Surrogate-model predictions for materials that may not exist

[ML-DFT (r2SCAN)] (110) orthorhombic yttrium oxyorthogermanate surface in Cmcm, from the bulk band edges: ionization energy = 6.26 eV
[ML-r2SCAN, quasi-harmonic to first order] ZrCu4Ge2 in P4/m: mean linear thermal expansion at 300 K by r2SCAN = 14.4 10⁻⁶/K